Every entry in this file is a machine-learned estimate of what the listed functional would return, not a calculated or measured result. Some random noise has been added.

What does surrogate r2SCAN+rVV10 give for the work of separation of Pt3Sn (111) in contact with InTaO4 (010) across an interface containing an amount of carbon equivalent to 0.30 ML (remark: this method failed a lab check: a work of adhesion's change between two substrates)? 1.2 J m-2.
Next is TiN (001) on ZnTiO3 (10-14) with a sheet density of 1.1e15 nitrogen atoms per cm² between them (remark: this method failed a lab check: a work of adhesion's change between two substrates), where surrogate r2SCAN+rVV10 puts the relaxed film-substrate work of separation at about 0.3 J m-2.
For the Mo (110)-on-ScB2 (10-11) interface carrying 7.2e14 oxygen atoms per square centimetre (remark: not checked against measurements), the surrogate r²SCAN interfacial work of separation (both surfaces relaxed, impurity retained by the one that binds it more strongly) is 1.6 J m-2.
The table lists the surrogate r²SCAN separation energy per unit area (after relaxation, impurity kept on the side that minimizes the energy) for Ag (111) in contact with Ta-ended ε-TaN-structured TaN (0001) across an interface containing oxygen at a coverage of 1/4 ML (remark: not checked against measurements) as 1.79 J m-2.
For the interface between Mo (110) and LaScO3 (001) containing carbon at 10.7 atoms per nm² (remark: this method failed a lab check: a work of adhesion's change between two substrates), the surrogate r2SCAN+rVV10 relaxed interfacial work of separation is 0.9 J m-2.
The short answer is that the surrogate r2SCAN+rVV10 interfacial work of separation (both surfaces relaxed, impurity retained by the one that binds it more strongly) for Sb (0001) on CoSi (001) with a sheet density of 7.8e14 nitrogen atoms per cm² where the two meet (remark: this method has passed no lab check, and failed one on pairs that react) is 0.65 J m-2.
Method: surrogate r²SCAN; property: relaxed interfacial work of separation; structure: Al3Sc (111) in contact with C54-structured TiSi2 (111) across an interface containing 9.6e14 atoms/cm² of nitrogen (remark: not checked against measurements); value: 1.2 J m-2.
The predicted relaxed film-substrate work of separation for the Ru (0001)/baddeleyite-structured HfO2 (001) junction incorporating a sheet density of 2.5e14 boron atoms per cm² (remark: this method failed a lab check: a work of adhesion's change between two substrates), using surrogate r2SCAN+rVV10, is about 2.0 J m-2.
The table lists the surrogate r2SCAN+rVV10 interfacial work of separation (both surfaces relaxed, impurity retained by the one that binds it more strongly) for an overlayer of W (110) on La2SiO5 (-101) with hydrogen at a coverage of 0.43 ML at the buried interface (remark: this method failed a lab check: a work of adhesion's change between two substrates) as 0.95 J m-2.
The relaxed work of separation (cost per unit area of detaching the film, with the impurity on the more favourable face) obtained with surrogate r²SCAN for an interface holding sulfur at a dose of 9.7e14 cm^-2 between Pb (111) and NaCl (001) (remark: not checked against measurements) is 0.1 J m-2.
If surrogate r2SCAN+rVV10 is used for the Nb (110)/NbO (110) interface after the addition of oxygen at 10.0 atoms per nm² (remark: this method has passed no lab check, and failed one on pairs that react), the resulting relaxed work of separation (cost per unit area of detaching the film, with the impurity on the more favourable face) is 2.4 J m-2.
Surrogate r2SCAN+rVV10 puts the relaxed adhesion energy (work per area to split the interface, minimized over which surface keeps the impurity) for Ni (111) on α-silicon nitride-structured Si3N4 (0001) with fluorine at a coverage of 3/4 ML trapped beneath the film (remark: this method failed its lab check) at about 1.54 J m-2.
System: an overlayer of Pd (001) on YOF (0001) with carbon at 3/4 monolayer coverage at the buried interface (remark: this method failed a lab check: a work of adhesion's change between two substrates); functional: surrogate r2SCAN+rVV10; relaxed work of separation: 0.4 J m-2.
System: TiN (001)/ε-TaN-structured TaN (11-20) with manganese at a coverage of 0.19 ML between film and substrate (remark: this method has passed no lab check, and failed one on pairs that react); functional: surrogate r2SCAN+rVV10; work of separation after relaxation: 2.34 J m-2.
The value we adopt for the surrogate r²SCAN work of separation (relaxed, with the impurity staying on whichever surface gives the lower energy) of the CuPd (110)/Mo2N (001) stack with 8.3 atoms of fluorine per square nanometre between the layers (remark: not checked against measurements) is 0.7 J m-2.
For Au (111) on TaSi2 (11-21) with 11.3 atoms of silicon per square nanometre between them (remark: not checked against measurements), surrogate r²SCAN gives the impurity-modified work of separation as 1.62 J m-2.
Applied to Zr-ended ZrB2 (0001) coated with Ce (001), with 7.7e14 boron atoms per square centimetre at the boundary (remark: not checked against measurements), surrogate r²SCAN gives the relaxed work of separation (cost per unit area of detaching the film, with the impurity on the more favourable face) as about 3.2 J m-2.
Turning to the Ag (111)-on-W-ended WC (0001) interface carrying hydrogen at an areal density of 5.9 nm^-2 (remark: not checked against measurements), the surrogate r²SCAN interfacial work of separation (both surfaces relaxed, impurity retained by the one that binds it more strongly) amounts to 1.8 J m-2.
